These calculated values have been blurred a little, so none is exact

compound; symmetry; case; method; remark; result
θ-aluminum(III) oxide; C2/m; diffusion of interstitial tantalum, +5 charge state; approximate HSE06 hybrid DFT; "r2SCAN's barrier changed by +0.77 eV from the smaller supercell to the larger, so it may not be converged in the cell's size; In r2SCAN a form with the displaced host atom further from the guest, or the host further rearranged, lies up to 0.3 eV below the lowest compact form; The r2SCAN search in 240 sites also met a path whose top is at only about 2.1 eV"; migration barrier (along [0 1 0]) 2.57 eV
w-aluminium nitride; -; (O_N + Ca_Al) complex; approximate HSE06 hybrid DFT; -; binding energy (positive if they attract) (Ca_Al(-1) + O_N(+1) → Ca_Al–O_N(0)) 1.26 eV